Surrogate-model predictions (not calculations):

ML-DFT (r2SCAN) gives Cu2CoO4 (Fd-3m) a lead of parallel spins over the best other order of -64 meV per magnetic atom.
ML-DFT (r2SCAN) predicts that CdAs2O6 (P-31m) (at 300 K) has an isochoric heat capacity of 2.62 MJ/(m³ K).
ML-DFT (r2SCAN) gives CoPt2Pd8 (C2/m) a resistivity times mean free path along best axis of 8.9 ×10⁻¹⁶ Ω m².
ML-DFT (r2SCAN) gives Ba2As4In3Al (P-4m2) an interband ε2 (1.5 eV) of 7.3.
ML-DFT (r2SCAN) predicts that Fe2AsSe3 (Pm) has a highest plasma frequency of 1.38 eV.
ML-r2SCAN+rVV10 predicts that Al4ZnTe7 (Pmn21) has a predicted least direct gap slope with log volume of 1.66 eV.
ML-r2SCAN+U predicts that Y3VO6 (Cmc2_1) (T/K = 300) has a heat capacity weighted anharmonic linewidth percent of frequency of 2.19.
ML-r2SCAN+rVV10 shifted to the HSE06 gap gives BiAgP2S6 (P-31c) an efficiency of an ideal solar cell 0.5 μm thick by direct absorption of 8.3 %.
ML-HSEsol gives Cu16CdBe7GeSi7Te32 (P-42m) a magnetic moment of 0.000 μB/atom.
ML-DFT (r2SCAN) gives Ni4MgSn (C2/m) a resistivity times mean free path of 9.7 ×10⁻¹⁶ Ω m².
ML-DFT (r2SCAN) predicts that Ti2Nb4C5 (R-3m) has a cohesive energy of 7.48 eV/atom.
ML-DFT (r2SCAN) predicts that Na2Ca3PaS6 (C2/m) (T/K = 300) has a heat capacity weighted anharmonic linewidth percent of frequency of 1.65.
ML-r2SCAN+rVV10 gives CuZnAlTe3 (Cm) a hole density of states mass of 0.98 m_e.
ML-DFT (r2SCAN) predicts that Ti2MoMg (P4/mmm) has an elastic constant (C33) of 131 GPa.
ML-DFT (r2SCAN) predicts that K2AmF6 (Immm) has a magnetic moment of 0.473 μB/atom.
ML-r2SCAN+U gives CoMnSc2O6 (P31m) an elastic constant (C13) of 120 GPa.
ML-r2SCAN+rVV10 predicts that MgMoO4 (C2/c) has a vibrational free energy (1000 K) of -186 meV/atom.
ML-DFT (r2SCAN) gives ZnF (Fm-3m) a magnetic moment of 0.000 μB/atom.
ML-DFT (r2SCAN) predicts that FeGaPd2 (P3) has a lowest plasma frequency of 3.42 eV.
ML-r2SCAN+U and HSE06 predicts that FeCoTeO6 (P-1) has an electronic polarisability of 12.9 Å³ per formula unit.
ML-DFT (r2SCAN) gives Sc3Pd2Pt7 (R-3m) an interband ε2 (1.25 eV) of 39.0.
ML-r2SCAN+rVV10 predicts that Pm-3m Sr3BiN(110) on Fm-3m CrN(100) has an interface dipole of -1.88 eV.
ML-r2SCAN with HSE06 band edges predicts that interstitial Rh (Rh_i) in CoRhF6 (R-3) (remark: further charges may be stable) has a transition level below conduction band (+1/0) of 0.70 eV.
ML-r2SCAN shifted to the HSE06 gap predicts that Ba4Sr8O15 (P4_2/nmc) has a predicted onset above band gap of 0.322 eV.